Output of a DFT surrogate (not simulated directly).

Within ML-DFT (r2SCAN), a neutral Pt vacancy in NbPtAl in F-43m (Pt-rich) is found to have a formation energy of 5.21 eV.

Within ML-DFT (r2SCAN), a neutral Pt-site vacancy in hexagonal Pt₂CrLa in #194 (Pt-rich) is found to have a formation energy of 2.09 eV.

Within ML-DFT (r2SCAN), a neutral N vacancy in NaInN in P63/mmc (N-rich) is found to have a formation energy of 1.07 eV.

Within ML-DFT (r2SCAN), a neutral S-site vacancy in tetragonal NbAcS₄ in #88 (S-rich) is found to have a formation energy of 3.34 eV.